interface between Nb$_4$N$_5$ and InGaP$_2$(001) by ML-r2SCAN with HSE06 band edges (remark: this method failed a lab check) -> electron barrier 0.92 eV
MoNi3 on Cd2SeTe(110) by ML-r2SCAN with HSE06 band edges (remark: this method failed a lab check) -> electron barrier -0.25 eV
AuCu on CdS(10-10) by ML-r2SCAN with HSE06 band edges (remark: this method failed a lab check) -> electron barrier 0.45 eV
interface between CoAl and AlGaN$_2$(000$\bar{1}$) by ML-r2SCAN with HSE06 band edges (remark: this method failed a lab check) -> electron barrier 1.18 eV
interface between V$_3$Ge and GaN(0001) by ML-r2SCAN with HSE06 band edges (remark: this method failed a lab check) -> electron barrier 0.50 eV
interface between PdSi and O-terminated diamond(111) by ML-r2SCAN with HSE06 band edges (remark: this method failed a lab check) -> electron barrier 3.07 eV
interface between Nb$_3$In and Ga$_2$AsSb(001) by ML-r2SCAN with HSE06 band edges (remark: this method failed a lab check) -> electron barrier 0.10 eV
interface between Rh$_2$Si and SiGe(110) by ML-r2SCAN with HSE06 band edges (remark: this method failed a lab check) -> electron barrier 0.72 eV
interface between Ni$_2$In$_3$ and ZnSe(001) by ML-r2SCAN with HSE06 band edges (remark: this method failed a lab check) -> electron barrier 1.03 eV
Pt5Ga3 on AlAs(001) by ML-r2SCAN with HSE06 band edges (remark: this method failed a lab check) -> electron barrier 0.94 eV
YCu5 on 3C-SiC(001) by ML-r2SCAN with HSE06 band edges (remark: this method failed a lab check) -> electron barrier 0.47 eV
interface between ScAg$_4$ and c-BN(110) by ML-r2SCAN with HSE06 band edges (remark: this method failed a lab check) -> electron barrier 2.57 eV
FeSn on GaAs(001) by ML-r2SCAN with HSE06 band edges (remark: this method failed a lab check) -> electron barrier 0.62 eV
interface between ZrGa$_2$ and c-BN(110) by ML-r2SCAN with HSE06 band edges (remark: this method failed a lab check) -> electron barrier 2.89 eV
interface between Pd$_5$B$_2$ and 4H-SiC(0001) by ML-r2SCAN with HSE06 band edges (remark: this method failed a lab check) -> electron barrier 1.51 eV
interface between NiZn and AlGaAs$_2$(110) by ML-r2SCAN with HSE06 band edges (remark: this method failed a lab check) -> electron barrier 0.84 eV
Ag on GaN(0001) by ML-r2SCAN with HSE06 band edges (remark: this method failed a lab check) -> electron barrier 0.81 eV
interface between Re and 6H-SiC(0001) by ML-r2SCAN with HSE06 band edges (remark: this method failed a lab check) -> electron barrier 1.26 eV
interface between Ca$_2$In and 6H-SiC(0001) by ML-r2SCAN with HSE06 band edges (remark: this method failed a lab check) -> electron barrier 0.97 eV
interface between MoRh$_3$ and ZnS(001) by ML-r2SCAN with HSE06 band edges (remark: this method failed a lab check) -> electron barrier 1.31 eV
NiGe on β-Ga2O3(100) by ML-r2SCAN with HSE06 band edges (remark: this method failed a lab check) -> electron barrier 0.55 eV
Ti3Rh5 on H-terminated diamond(111) by ML-r2SCAN with HSE06 band edges (remark: this method failed a lab check) -> electron barrier 4.47 eV
TaIr on AlP(110) by ML-r2SCAN with HSE06 band edges (remark: this method failed a lab check) -> electron barrier 0.64 eV
interface between HfW$_2$ and Si(111), with segregated Sc by ML-r2SCAN with HSE06 band edges (remark: this method failed a lab check) -> electron barrier 0.30 eV
interface between Hf$_3$Rh$_5$ and AlN(10$\bar{1}$0) by ML-r2SCAN with HSE06 band edges (remark: this method failed a lab check) -> electron barrier 2.76 eV
interface between MgAu and H-terminated diamond(100) by ML-r2SCAN with HSE06 band edges (remark: this method failed a lab check) -> electron barrier 4.67 eV
CrB on InAlAs2(001) by ML-r2SCAN with HSE06 band edges (remark: this method failed a lab check) -> electron barrier 0.56 eV
interface between TaNi$_3$ and GaN(000$\bar{1}$) by ML-r2SCAN with HSE06 band edges (remark: this method failed a lab check) -> electron barrier 1.14 eV
Hf5Si3 on Si(111), with segregated Hf by ML-r2SCAN with HSE06 band edges (remark: this method failed a lab check) -> electron barrier 0.36 eV
Ta5Sb4 on Ge(110) by ML-r2SCAN with HSE06 band edges (remark: this method failed a lab check) -> electron barrier 0.61 eV
interface between Ir and 3C-SiC(100) by ML-r2SCAN with HSE06 band edges (remark: this method failed a lab check) -> electron barrier 0.85 eV
interface between Ta$_2$Co and c-BN(001) by ML-r2SCAN with HSE06 band edges (remark: this method failed a lab check) -> electron barrier 3.19 eV